Learned estimates of DFT results for materials that may not exist.

With ML-r2SCAN+rVV10, we obtain for amorphous Sb22Ge38Te23Se17 (remark: a learned potential made the glass) a mass per unit volume of 5.45 g/cm^3.

With ML-DFT (r2SCAN), we obtain for N in Ru at 750 K a ΔG_seg at grain boundaries of -1.11 eV.

Calculations on Sr3Ta2CO10 (P21/m) with ML-hybrid DFT (HSE06) yield a high-frequency dielectric constant ε∞ of 3.45.

With ML-r2SCAN+rVV10 with HSE06 band edges, we obtain for monolayer α-In2Se3 (tetrahedral In down) on In(101) (remark: this method failed a lab check) an electron injection barrier of 0.15 eV.

Calculations on nitrogen on the oxygen site in In2Sc4O9 (P-3c1, #165) (in the growth that favours it most) with ML-r2SCAN with HSE06 band edges (remark: further charges may be stable) yield a defect formation enthalpy with the Fermi energy at midgap of 2.80 eV.

Calculations on a pair of H_Br and Br_H antisite defects in C22H12Br2N2O2 (Pc, #7) (charge: 0) with ML-DFT (r2SCAN) yield a close anti-site pair energy of 1.66 eV.

Calculations on Ir_i diffusion in ScIr (P63/mmc, #194) (path: the easiest) with ML-r2SCAN on a learned potential's paths yield a diffusion barrier of 1.10 eV.

Calculations on Li on Mg's site in BaMg2Bi2 (P-3m1) (in the growth that favours it most) with ML-r2SCAN+rVV10 with HSE06 band edges (remark: further charges may be stable) yield a defect formation enthalpy with the Fermi energy at midgap of 0.06 eV.

With ML-r2SCAN+rVV10 with HSE06 band edges, we obtain for SiS2 (100) [Ibam]/Ba2ZnO3 (010) [C2/c], lattice match 3 a hole barrier from SiS2 into Ba2ZnO3 of -2.60 eV.

With ML-DFT (PBEsol), we obtain for CaTaTiGa4Pt11 (P-3m1) a rigidity modulus of 64 GPa.

Calculations on the junction between β-Ga0.5Al1.5O3 and β-Al1.25In0.5Ga0.25O3 on β-AlGaO3(010) with an ML model of a dielectric-dependent hybrid with spin–orbit coupling (remark: this method failed a lab check) yield a hole barrier from β-Al1.5Ga0.5O3 into β-Al1.25In0.5Ga0.25O3 of -0.06 eV.

With ML-PBE0, we obtain for RhBeLuO9 (P-4c2, #116) (remark: without LO-TO splitting) a highest Γ-point phonon frequency of 1175 cm^-1.

With ML-DFT (r2SCAN), we obtain for Mo5O14F2 (Cm, #8) a B0 of 50.8 GPa.

With ML-DFT (r2SCAN), we obtain for Ti4MoRh3 (I4/mmm) a B0 of 203 GPa.

With ML-r2SCAN+rVV10, we obtain for the (100) surface of CuPtTe4 (P2/m) a workfunction of 4.99 eV.

With ML-r2SCAN+rVV10 with HSE06 band edges, we obtain for RuAs2 (010) [Pnnm]/Al2O3 (01-12) [R-3c] a hole barrier from RuAs2 into Al2O3 of 2.83 eV.

With ML-DFT (r2SCAN), we obtain for Ni2CuAl6Ca (C2/m, #12) a B0 of 97 GPa.

With ML-r2SCAN with HSE06 band edges, we obtain for a native chlorine interstitial in Mg2AsCl (I41/amd, #141) (in the growth that favours it most) (remark: further charges may be stable) a defect formation enthalpy with the Fermi energy at midgap of 2.51 eV.

With ML-r2SCAN with HSE06's shift, we obtain for amorphous Nb58Sr37Te5 oxide (remark: a learned potential made the glass; this method failed a lab check) a predicted Tauc gap of 4.43 eV.

With ML-hybrid DFT (HSE06), we obtain for dysprosium on the calcium site in Ca2SrO3 (P-3m1, #164) (remark: further charges may be stable; 4f levels left out) a (+1/0) level relative to the valence band maximum of 5.05 eV.

Calculations on VWAuSe2S4 (Ibam) with ML-r2SCAN+rVV10 (remark: without LO-TO splitting) yield a highest Γ-point phonon frequency of 473 cm^-1.

With ML-DFT (r2SCAN), we obtain for glassy Y0.54Sc0.21Hf0.16Zr0.09O1.625 (remark: a learned potential made the glass) a static relative permittivity of 19.8.

With ML-r2SCAN+U, we obtain for a pair of Ni_Mg and Mg_Ni antisite defects in NiMg4O5 (P-3m1, #164) (charge: 0) a close anti-site pair energy of 0.41 eV.

With ML-DFT (r2SCAN), we obtain for LaPaSi2O8 (I-4m2) an electron band mass of 36 m_0.